Predictions of a model fitted to DFT for known or invented materials (not simulated directly):

La2Al4GaGe3 (space group P-4m2), (112) facet by ML-RPBE => ΔE_CO* (RPBE) -0.52 eV
Cs2LiPSe4 (space group Fddd), (001) facet by an ML model of the study of adsorption in HSE06+D4 (starting from r2SCAN+rVV10's structures) => adsorption energy E_ads of CO calculated using HSE06 with the D4 dispersion correction -0.22 eV
Hf4GaN2 (space group Cmcm), (130) surface by an ML model of the study of adsorption in HSE06+D4 (starting from r2SCAN's structures) => adsorption energy E_ads of COOH calculated using HSE06 with the D4 dispersion correction -3.02 eV
Li4Y3AsS8 (space group R-3m), (11-23) facet by ML-r²SCAN => energy of oxygen adsorption with the regularized-restored SCAN (r²SCAN) functional 1.07 eV
Cu5Tc2 (space group C2/c), (110) surface by an ML model of the study of adsorption in HSE06 (starting from r2SCAN's structures) => energy of adsorption of CO from the Heyd–Scuseria–Ernzerhof (HSE06) functional -1.65 eV
Ta3Se4 (space group P63/m), (0001) facet by ML-r²SCAN => energy of hydrogen adsorption with the regularized-restored SCAN (r²SCAN) functional -1.11 eV
Cu2BeGeS4 (space group I-4), (112) surface by ML-RPBE => energy of nitrogen adsorption with the revised Perdew–Burke–Ernzerhof (RPBE) functional 1.36 eV
IrPd2Zn5 (space group I4/mmm), (001) facet by an ML model of the study of adsorption in HSE06+D4 (starting from r2SCAN's structures) => ΔE_ads of O (HSE06-D4) 0.71 eV
Ba4SbAsBr2 (space group R-3), (01-12) facet by an ML model of the study of adsorption in HSE06 (starting from r2SCAN+rVV10's structures) => energy of adsorption of CO from the Heyd–Scuseria–Ernzerhof (HSE06) functional -0.46 eV
Zr2AlSb3 (space group P-4m2), (112) facet by ML-BEEF-vdW, on RPBE's structures => ΔE_OH* (BEEF-vdW) -1.59 eV
CaTa3O6 (space group Immm), (001) surface by ML-RPBE => energy of nitrogen adsorption with the revised Perdew–Burke–Ernzerhof (RPBE) functional -0.17 eV
Ca2Sc2Sn2O (space group I4/mmm), (001) facet by ML-r²SCAN => energy of hydrogen adsorption with the regularized-restored SCAN (r²SCAN) functional 0.50 eV
ScPr3Si4 (space group Pm), (101) facet by ML-RPBE => energy of carbon adsorption with the revised Perdew–Burke–Ernzerhof (RPBE) functional 2.23 eV
LaW6N9 (space group P-62m), (0001) facet by ML-r²SCAN => energy of hydrogen adsorption with the regularized-restored SCAN (r²SCAN) functional -0.65 eV
Ta4Cr2Al3C3 (space group C2/c), (110) facet by ML-RPBE => energy of nitrogen adsorption with the revised Perdew–Burke–Ernzerhof (RPBE) functional -1.61 eV
VGa2 (space group P-3m1), (0001) facet by ML-RPBE => energy of nitrogen adsorption with the revised Perdew–Burke–Ernzerhof (RPBE) functional 0.17 eV
Ti3C4 (space group Immm), (001) facet by ML-RPBE => energy of nitrogen adsorption with the revised Perdew–Burke–Ernzerhof (RPBE) functional -0.24 eV
3C-Ag, (111) facet by ML-r²SCAN => DFT-r2SCAN H2O adsorption energy -0.24 eV
CoIn2 (space group P-1), (001) facet by ML-r²SCAN => energy of hydrogen adsorption with the regularized-restored SCAN (r²SCAN) functional -0.19 eV
LiCu2Ge (space group Fm-3m), (211) facet by ML-r²SCAN => energy of carbon adsorption with the regularized-restored SCAN (r²SCAN) functional 3.42 eV
CaInMo2O8 (space group I-4), (110) surface by an ML model of the study of adsorption in HSE06 (starting from r2SCAN's structures) => E_ads(F) from HSE06 -0.73 eV
PuRu3B2 (space group P6/mmm), (10-11) facet by ML-RPBE => energy of hydrogen adsorption with the revised Perdew–Burke–Ernzerhof (RPBE) functional -0.76 eV
PtPbBi (space group F-43m), (110) facet by ML-RPBE => ΔE_COOH* (RPBE) -0.15 eV
W4Ge2N (space group I4/mmm), (100) facet by ML-RPBE => ΔE_OH* (RPBE) -0.81 eV
MnInSi (space group I4/mmm), (111) surface by ML-RPBE => energy of oxygen adsorption with the revised Perdew–Burke–Ernzerhof (RPBE) functional -0.30 eV
TiGaAlGe (space group P4/nmm), (103) surface by an ML model of the study of adsorption in HSE06 (starting from r2SCAN's structures) => E_ads(N) from HSE06 -0.97 eV
CaNi3Ge2 (space group P63/mmc), (0001) facet by ML-RPBE => energy of nitrogen adsorption with the revised Perdew–Burke–Ernzerhof (RPBE) functional -0.18 eV
AgMgZnCr2NbO8 (space group C2/m), (20-1) surface by ML-RPBE => ΔE_CO* (RPBE) -0.57 eV
HoCu4Al (space group Cmmm), (110) surface by an ML model of the study of adsorption in HSE06+D4 (starting from r2SCAN's structures) => adsorption energy E_ads of OH calculated using HSE06 with the D4 dispersion correction -2.07 eV
Sc2NiSeS4 (space group Cmcm), (010) facet by ML-RPBE => energy of carbon adsorption with the revised Perdew–Burke–Ernzerhof (RPBE) functional 4.07 eV
ZrV2Be (space group Cmcm), (041) surface by ML-r²SCAN => DFT-r2SCAN CH3 adsorption energy -0.60 eV
MnRuSn (space group P-62m), (11-21) surface by ML-r²SCAN => energy of fluorine adsorption with the regularized-restored SCAN (r²SCAN) functional -1.02 eV